| Formula | Symmetry | Method | Estimated bandgap energy [eV] |
|---|---|---|---|
| hexagonal VW3C4 | P63/mmc | ML-HSE06 hybrid DFT | 0.00 |
| monoclinic S6H5AlF2O2 | P21/c | ML-HSE06 hybrid DFT | 3.95 |